Approximate values from a learned model for possibly hypothetical materials.

With ML-r2SCAN with HSE06 band edges, we obtain for a TiCr₂ contact to ZnSe (110) (remark: this method failed a lab check) a Schottky barrier Φ_n of 0.54 eV.
Calculations on MnNiSi₂O₆ (C2/c) with ML-r2SCAN+U and HSE06 yield a high-frequency relative permittivity of 3.14.